Machine-learning estimates, not calculations

With estimated HSE06, we obtain for cadmium at a zirconium site paired with germanium on the zirconium site in baddeleyite (ZrO2) a complex binding energy for total charge +1 of 0.61 eV.
With ML-HSE06, we obtain for S on O's site next to interstitial C in quartz-type GeO2 a binding energy (positive if they attract) (S_O(0) + C_i(0) → S_O–C_i(0)) of 0.82 eV.
Calculations on the 1NN complex of the V_Si defect with a single Y atom replacing Hf in hafnon, HfSiO4 with ML-estimated HSE06 yield a pair binding energy for a Fermi level at mid-gap of -1.14 eV.
Calculations on Se on As's site next to interstitial O in cubic GaAs with ML-estimated HSE06 yield a binding energy (positive if they attract) (Fermi level at the conduction band's bottom) of 0.11 eV.
With ML-HSE06, we obtain for the Mn_Al-Zn_Al complex in α-Al2O3 a binding energy of the neutral pair of 1.85 eV.
With ML-estimated HSE06, we obtain for the 1NN complex of one F atom in an interstitial position with the K_i defect in wurtzite BeO [P63mc] an energy gain upon F_i(+1) + K_i(+1) → F_i–K_i(+2) of -0.47 eV.
Calculations on Ag on Zn's site next to C on Zn's site in wurtzite ZnO with ML-HSE06 yield a pair binding energy for a Fermi level at the valence band's top of 0.53 eV.
With ML-estimated HSE06, we obtain for I on O's site next to interstitial O in monoclinic HfO2 a binding energy (positive if they attract) (between neutral defects) of 3.54 eV.
With ML-estimated HSE06, we obtain for a single Cd atom replacing B with substitutional Mo on the B site as its nearest neighbour in BN [F-43m] a binding energy for E_F pinned at mid-gap of 1.01 eV.
With ML-estimated HSE06, we obtain for the Al_Ga-Mo_Ga complex in β-Ga2O3 an energy gain upon Al_Ga(0) + Mo_Ga(+1) → Al_Ga–Mo_Ga(+1) of -0.02 eV.
Calculations on the Cl-on-O substitution and the S_O substitutional defect on neighbouring sites in α-SnO [P4/nmm] with surrogate HSE06 yield a binding energy at E_F = the conduction band's bottom of 0.06 eV.
With ML-estimated HSE06, we obtain for an O interstitial beside a Mn interstitial in wurtzite AlN a stabilization energy of the pair in Mn_i(+1) + O_i(-2) → Mn_i–O_i(-1) of 1.95 eV.
With surrogate HSE06, we obtain for the nearest-neighbour pair of the C_Ti substitutional defect and one Cl atom in an interstitial position in anatase TiO2 [I41/amd] a binding energy of the pair in charge state +1 of 1.02 eV.
With surrogate HSE06, we obtain for an extra Cu atom between lattice sites paired with an empty C lattice site at nearest-neighbour distance in 4H-SiC a binding energy at E_F = the conduction band's bottom of 2.5 eV.
With ML-estimated HSE06, we obtain for Ga on Si's site next to a vacancy of Si in β-Si3N4 a defect-pair binding energy for Ga_Si(-1) + v_Si(-1) → Ga_Si–v_Si(-2) of -0.22 eV.
Calculations on a nearest-neighbor pair of a Cr_i interstitial and interstitial C in silicon with ML-HSE06 yield a binding energy in the neutral charge state of 2.21 eV.
Calculations on a complex of an extra Li atom between lattice sites and N at an interstitial site at nearest-neighbour separation in orthorhombic Si2N2O with surrogate HSE06 yield a binding energy of the complex formed via Li_i(+1) + N_i(-2) → Li_i–N_i(-1) of 2.92 eV.
Calculations on B in place of one Ga atom paired with substitutional Zn on the Ga sublattice in zinc-blende GaP with ML-predicted HSE06 yield a binding energy of the pair in charge state -1 of 0.03 eV.
With estimated HSE06, we obtain for one Ga atom in place of a host In atom directly beside P substituting for In in zinc-blende InP [F-43m] a binding energy (positive if they attract) (Ga_In(0) + P_In(0) → Ga_In–P_In(0)) of 0.09 eV.
Calculations on the 1NN complex of one Li atom in place of a host Zn atom with the F-on-Se substitution in zinc-blende ZnSe with ML-HSE06 yield a complex binding energy for total charge 0 of 1.02 eV.
Calculations on an interstitial N atom in the first coordination shell of B at a site normally held by La in rhombohedral LaAlO3 [R-3c] with ML-HSE06 yield a binding energy for B_La(-1) + N_i(-1) → B_La–N_i(-2) of 1.7 eV.
Calculations on the Zr_B-Li_i pair in cubic BAs [F-43m] with ML-HSE06 yield a complex binding energy, Zr_B(+1) + Li_i(+1) + 2 e⁻ → Zr_B–Li_i(0) of 0.31 eV.
Calculations on the nearest-neighbour configuration of an interstitial C atom and Sr at a site normally held by Mg in rock-salt MgO with ML-HSE06 yield an association energy for Sr_Mg(0) + C_i(-2) → Sr_Mg–C_i(-2) of 0.52 eV.
Calculations on the Nb-on-Si substitution and an interstitial H atom side by side in α-quartz SiO2 with surrogate HSE06 yield a binding energy (positive if they attract) (Nb_Si(-1) + H_i(-1) → Nb_Si–H_i(-2)) of -0.11 eV.